Estimates from a network trained on simulations for materials that may not exist (not first-principles results)

[ML-r²SCAN+rVV10, against HSE06's band edges] Be8Cd4PoSe2Te9 (P-1), tellurium vacancy defect: depth ΔE of the deepest defect level from the closer of Ec and Ev = 0.88 eV
[ML-r²SCAN, against HSE06's band edges] zinc silicate phase II, interstitial carbon: depth ΔE of the deepest defect level from the closer of Ec and Ev = 2.12 eV
[ML-r²SCAN, against HSE06's band edges] GaNb3O9 (Pmc21), interstitial F: depth ΔE of the deepest defect level from the closer of Ec and Ev = 1.88 eV
[ML-r²SCAN, against HSE06's band edges] Al3InP4 (P-43m), palladium dopant on an aluminum site: depth ΔE of the deepest defect level from the closer of Ec and Ev = 1.16 eV
[ML-r²SCAN, against HSE06's band edges] Rb2Te2Zn (Ibam), copper dopant on a zinc site: depth ΔE of the deepest defect level from the closer of Ec and Ev = 1.16 eV
[ML-r²SCAN, against HSE06's band edges] UO3 (Pbcm), Zr on U's site: depth ΔE of the deepest defect level from the closer of Ec and Ev = 1.33 eV
[ML-r²SCAN+rVV10, against HSE06's band edges] BiSbTe3 (P2/m), interstitial Zn: depth ΔE of the deepest defect level from the closer of Ec and Ev = 0.156 eV
[ML-r²SCAN+rVV10, against HSE06's band edges] As4S4 (tetraarsenic tetrasulfide) (P2_1/c), silicon dopant on an arsenic site: depth ΔE of the deepest defect level from the closer of Ec and Ev = 1.04 eV
[ML-r²SCAN, against HSE06's band edges] ZrO2 (R3), interstitial Cl: depth ΔE of the deepest defect level from the closer of Ec and Ev = 2.33 eV
[ML-r²SCAN, against HSE06's band edges] Ca2MgO3 (P-3m1), interstitial Ag: depth ΔE of the deepest defect level from the closer of Ec and Ev = 1.11 eV
[ML-r²SCAN+rVV10, against HSE06's band edges] V2O5 (P21/m), Cu on V's site: depth ΔE of the deepest defect level from the closer of Ec and Ev = 1.24 eV
[ML-r²SCAN, against HSE06's band edges] Al2SiO5 (Pnnm), interstitial N: depth ΔE of the deepest defect level from the closer of Ec and Ev = 2.88 eV
[ML-r²SCAN, against HSE06's band edges] CdP2 (cadmium diphosphide) (P4_32_12), germanium dopant on a phosphorus site: depth ΔE of the deepest defect level from the closer of Ec and Ev = 0.79 eV
[ML-r²SCAN, against HSE06's band edges] Mg2SiO4 (magnesium orthosilicate) (P4_122), interstitial tellurium: depth ΔE of the deepest defect level from the closer of Ec and Ev = 2.76 eV
[ML-r²SCAN+rVV10, against HSE06's band edges] KYS2 (R-3m), P on S's site: depth ΔE of the deepest defect level from the closer of Ec and Ev = 1.41 eV
[ML-r²SCAN, against HSE06's band edges] langasite-type Ga5La3O14Sn, interstitial copper: depth ΔE of the deepest defect level from the closer of Ec and Ev = 2.03 eV
[ML-r²SCAN, against HSE06's band edges] MgBeO2 (P41212), interstitial Al: depth ΔE of the deepest defect level from the closer of Ec and Ev = 2.13 eV
[ML-r²SCAN+rVV10, against HSE06's band edges] BeCd3Se4 (I-42m), interstitial hydrogen: depth ΔE of the deepest defect level from the closer of Ec and Ev = 0.57 eV
[ML-r²SCAN+rVV10, against HSE06's band edges] AsInSeZn (R3m), vanadium dopant on an arsenic site: depth ΔE of the deepest defect level from the closer of Ec and Ev = 0.317 eV
[ML-r²SCAN, against HSE06's band edges] GeO16Sn7 (Immm), interstitial sodium: depth ΔE of the deepest defect level from the closer of Ec and Ev = 0.238 eV
[ML-r²SCAN+rVV10, against HSE06's band edges] F2O2Sr2 (C2/m), potassium dopant on a strontium site: depth ΔE of the deepest defect level from the closer of Ec and Ev = 1.93 eV
[ML-r²SCAN, against HSE06's band edges] c-boron nitride, palladium dopant on a boron site: depth ΔE of the deepest defect level from the closer of Ec and Ev = 2.48 eV
[ML-r²SCAN+rVV10, against HSE06's band edges] Ba4HfO12Pt2Ti (R3m), potassium dopant on a barium site: depth ΔE of the deepest defect level from the closer of Ec and Ev = 0.451 eV
[ML-r²SCAN, against HSE06's band edges] Nb2O5 (niobium pentoxide) (C2/m), ruthenium dopant on a niobium site: depth ΔE of the deepest defect level from the closer of Ec and Ev = 1.66 eV
[ML-r²SCAN+rVV10, against HSE06's band edges] In4P4SZn (R3m), iron dopant on an indium site: depth ΔE of the deepest defect level from the closer of Ec and Ev = 0.481 eV
[ML-r²SCAN, against HSE06's band edges] cotunnite-type calcium fluoride, interstitial hydrogen: depth ΔE of the deepest defect level from the closer of Ec and Ev = 3.57 eV
[ML-r²SCAN+rVV10, against HSE06's band edges] KLi2PSe4 (I-42m), interstitial hydrogen: depth ΔE of the deepest defect level from the closer of Ec and Ev = 1.02 eV
[ML-r²SCAN, against HSE06's band edges] GeO5Pb3 (P2_1), interstitial chlorine: depth ΔE of the deepest defect level from the closer of Ec and Ev = 1.22 eV
[ML-r²SCAN+rVV10, against HSE06's band edges] MgTe3Zn2 (Cc), interstitial silicon: depth ΔE of the deepest defect level from the closer of Ec and Ev = 1.12 eV
[ML-r²SCAN, against HSE06's band edges] ZnTiO3 (zinc metatitanate) (R3c), rhodium dopant on a titanium site: depth ΔE of the deepest defect level from the closer of Ec and Ev = 2.04 eV
[ML-r²SCAN, against HSE06's band edges] AlInO4Zn (P2/m), aluminum-on-oxygen antisite: depth ΔE of the deepest defect level from the closer of Ec and Ev = 1.23 eV
[ML-r²SCAN, against HSE06's band edges] AlTaO4 (aluminum tantalate) (P2/c), interstitial sodium: depth ΔE of the deepest defect level from the closer of Ec and Ev = 0.81 eV